Estimates for ideal, clean interfaces

Task: estimate the ML-predicted r2SCAN+rVV10 result for Pd13Te3(100) on an Al(100) substrate.
Answer: work of separation (WoS) 4.03 J m⁻²

Q: What does ML-predicted r2SCAN+rVV10 give for Fm-3m Cs2SnCl6(100) on Pna21 ZnSiN2(010)?
A: The work of separation (WoS) is 0.29 J m⁻².

Task: estimate the ML-predicted r2SCAN+rVV10 result for hexagonal C(0001) on a LaCd(111) substrate.
Answer: work of separation (WoS) 0.81 J m⁻²

Task: estimate the ML-predicted r2SCAN+rVV10 result for Cd(0001) on a DyH2(110) substrate.
Answer: work of separation (WoS) 1.15 J m⁻²

Task: estimate the ML-predicted r2SCAN+rVV10 result for InNbO4(110) on a PbS(110) substrate.
Answer: work of separation (WoS) 0.71 J m⁻²

Task: estimate the ML-predicted r2SCAN+rVV10 result for PdGa(100) on a Rh(111) substrate.
Answer: work of separation (WoS) 3.47 J m⁻²

Q: What does ML-predicted r2SCAN+rVV10 give for YSi(010) on a HfSiO4(100) substrate (remark: this method failed a lab check: work of separation)?
A: The work of separation (WoS) is 1.02 J m⁻².

Task: estimate the ML-predicted r2SCAN+rVV10 result for HfSi(001) on a RbAlF4(001) substrate (remark: this method failed a lab check: work of separation).
Answer: work of separation (WoS) 0.16 J m⁻²

Q: What does ML-predicted r2SCAN+rVV10 give for RuAl(111) on a NaBr(100) substrate (remark: this method failed a lab check: work of separation)?
A: The work of separation (WoS) is 0.73 J m⁻².

Task: estimate the ML-predicted r2SCAN+rVV10 result for Al(111) on MgWO4(−111) (wolframite structure) (remark: this method failed a lab check: a work of adhesion's change between two substrates).
Answer: interfacial cleavage energy 0.9 J m⁻²

Task: estimate the ML-predicted r2SCAN+rVV10 result for Ta(100) on a ZrGeO4(112) substrate (remark: this method failed a lab check: work of separation).
Answer: work of separation (WoS) 3.55 J m⁻²

Task: estimate the ML-predicted r2SCAN+rVV10 result for TaO2(100) on a BaTiF6(01-12) substrate (remark: this method failed a lab check: work of separation).
Answer: work of separation (WoS) 1.05 J m⁻²

Q: What does ML-predicted r2SCAN+rVV10 give for Bi2Sn2O7(110) on a Sr2GeSe4(010) substrate?
A: The work of separation (WoS) is 0.86 J m⁻².

Task: estimate the ML-predicted r2SCAN+rVV10 result for the Re(0001)/CuAl2-type Ni2B(112) interface (remark: this method has passed no lab check, and failed one on pairs that react).
Answer: interfacial cleavage energy 4.99 J m⁻²

Q: What does ML-predicted r2SCAN+rVV10 give for BaZrO3(100) on an YSF(10-10) substrate?
A: The work of separation (WoS) is 0.6 J m⁻².

Task: estimate the ML-predicted r2SCAN+rVV10 result for V(100) on a CoSi2(110) substrate.
Answer: work of separation (WoS) 4 J m⁻²